Surrogate-model predictions

## TiAl(101)/YB-terminated YB2(11−21) (aluminium diboride structure)
estimated r2SCAN+rVV10 results
remark: this method has passed no lab check, and failed one on pairs that react
ideal work of separation (W_sep): 3.25 J/m2

## LaTaO4(001) with a TiIr3(100) overlayer
estimated r2SCAN+rVV10 results
remark: this method failed a lab check: work of separation
separation work: 1.76 J/m2

## CuZn(110)/B-terminated NbB2(0001) (aluminium diboride structure)
estimated r2SCAN+rVV10 results
remark: this method has passed no lab check, and failed one on pairs that react
ideal work of separation (W_sep): 2.8 J/m2

## hexagonal Co(0001) with a HfSiS(001) overlayer
estimated r2SCAN+rVV10 results
separation work: 1.8 J/m2

## ThCl4(101) with an AuZn(100) overlayer
estimated r2SCAN+rVV10 results
remark: this method failed a lab check: work of separation
separation work: 0.31 J/m2

## IrF3(10-14) with a Ba4Sb2O(001) overlayer
estimated r2SCAN+rVV10 results
separation work: 2.3 J/m2

## TiS3(001) with a Sr3SiO(100) overlayer
estimated r2SCAN+rVV10 results
separation work: 1.37 J/m2

## I-4m2 KGa3(112) on P63/mmc MoS2(0001)
estimated r2SCAN+rVV10 results
separation work: 0.39 J/m2

## Li2S(111) with a Co2MnGa(111) overlayer
estimated r2SCAN+rVV10 results
remark: this method failed a lab check: work of separation
separation work: 1.58 J/m2

## Y(0001)/LiCl(001) (rock salt structure)
estimated r2SCAN+rVV10 results
remark: this method failed a lab check: a work of adhesion's change between two substrates
ideal work of separation (W_sep): 0.45 J/m2

## RbH(110) with a VB2(10-12) overlayer
estimated r2SCAN+rVV10 results
remark: this method failed a lab check: work of separation
separation work: 1.54 J/m2

## HfTe5(021) with an Au(111) overlayer
estimated r2SCAN+rVV10 results
separation work: 0.92 J/m2

## SrHg(111) with a TmAu(111) overlayer
estimated r2SCAN+rVV10 results
separation work: 1.82 J/m2

## Cmce LaOS(201) on Fd-3m ZnGa2O4(100)
estimated r2SCAN+rVV10 results
separation work: 1.88 J/m2

## Cu2CdSiSe4(110) with an Ag3PSe4(110) overlayer
estimated r2SCAN+rVV10 results
separation work: 0.51 J/m2

## Nb3S4(10-10) with a Ti2N(111) overlayer
estimated r2SCAN+rVV10 results
separation work: 2.74 J/m2

## Ni(001) on Ta-ended TaB2(0001) (aluminium diboride structure)
estimated r2SCAN+rVV10 results
remark: this method has passed no lab check, and failed one on pairs that react
ideal work of separation (W_sep): 5.43 J/m2

## Ca(100) with a NiGe(011) overlayer
estimated r2SCAN+rVV10 results
separation work: 2.27 J/m2

## MgI2(0001) with a CoPt(001) overlayer
estimated r2SCAN+rVV10 results
remark: this method failed a lab check: work of separation
separation work: 0.39 J/m2

## ZnSb(100) with a MgAl2O4(100) overlayer
estimated r2SCAN+rVV10 results
separation work: 0.99 J/m2

## Si(100) with a NiS(11-20) overlayer
estimated r2SCAN+rVV10 results
remark: this method failed a lab check: work of separation
separation work: 1.69 J/m2

## TiAl(101) with a TaSe3(001) overlayer
estimated r2SCAN+rVV10 results
separation work: 1.8 J/m2

## Lu2SiO5(20-1) with a SnSe(100) [Pnma] overlayer
estimated r2SCAN+rVV10 results
separation work: 0.53 J/m2

## TiO2(101) [I41/amd] with a NbP(101) overlayer
estimated r2SCAN+rVV10 results
remark: this method failed a lab check: work of separation
separation work: 0.99 J/m2

## Gd2BiO2(101) with a Bi(0001) overlayer
estimated r2SCAN+rVV10 results
separation work: 0.45 J/m2

## Fm-3m Fe3Al(110) on Fm-3m Rb2Te(110)
estimated r2SCAN+rVV10 results
remark: this method failed a lab check: work of separation
separation work: 0.6 J/m2

## Cmcm FeAl6(111) on P-3m1 TiTe2(0001)
estimated r2SCAN+rVV10 results
separation work: 0.74 J/m2

## NiGe(001) with a Sb(0001) overlayer
estimated r2SCAN+rVV10 results
separation work: 1 J/m2

## PrMg(110) with a cubic TaN(100) overlayer
estimated r2SCAN+rVV10 results
separation work: 2.11 J/m2

## Sr2Ge(001) with a ZrOS(100) overlayer
estimated r2SCAN+rVV10 results
separation work: 1.72 J/m2

## Y(0001) on B-ended MgB2(0001) (aluminium diboride structure)
estimated r2SCAN+rVV10 results
remark: this method has passed no lab check, and failed one on pairs that react
ideal work of separation (W_sep): 5.03 J/m2

## In(001) with a CuSe2(010) overlayer
estimated r2SCAN+rVV10 results
separation work: 0.9 J/m2